Estimates for ideal, clean interfaces

compound; theory; remark; interface separation energy [J m-2]
B2 LiTl(111) deposited on tetragonal Mo5Si3(101); estimated r2SCAN+rVV10; -; 2.06
hexagonal Re(10-11) deposited on TiO2(101) [I4_1/amd]; estimated r2SCAN+rVV10; this method failed a lab check: work of separation; 2.09